At the ML-r2SCAN level, Ga4CO4 (Cmc21, no. 36) shows a maximum effective transverse piezoelectric stress constant of a clamped thin film of 0.5 C m⁻². At the ML-r2SCAN+U level, NiGaCoPo4 (Imma, no. 74) shows a largest sphere-integrated spin magnetic moment of 1.2 μB. According to ML-r2SCAN+rVV10 shifted to the HSE06 gap, In3AgBrCl5 (C2/c, no. 15) has a direct absorption edge (α = 1 μm⁻¹) of 3.2 eV. According to ML-r2SCAN, Hf3Ga2Ni7GeW4 (F-43m) has an atomic volume of 14 Å³ per atom. At the ML-r2SCAN level, ordered RhAl0.2Ga0.8 (P4/mmm, no. 123) shows a ρ_0λ along the best axis of 16 ×10⁻¹⁶ Ω m². According to ML-r2SCAN, MgTa2Ir3 (P4/mmm) has a K of 219 GPa. According to ML-r2SCAN, Co2IrSn4 (R-3m, no. 166) has an A_U of 0.4. According to ML-r2SCAN+rVV10, Cs2RbIn2Sb10 (I-42d, no. 122) has a net spin moment of 0.00 μB per atom. At the ML-r2SCAN+rVV10 level, Sr3SnN (Cmmm, no. 65) shows a predicted electronic band gap E_g with SOC included of 0.0 eV. According to ML-r2SCAN, Co7Ir (Ibam, no. 72) has a volume-specific absorption cross-section σ_abs/V of a small sphere in H₂O (400–700 nm) of 12 μm²/μm³. According to ML-r2SCAN+U, Cu2SrVO(PO4)2 (Pnma, no. 62) has a net spin moment of 0.01 μB per atom. According to ML-r2SCAN, Mo3B2 (P4/mbm) has a transport spin polarisation of -9 %.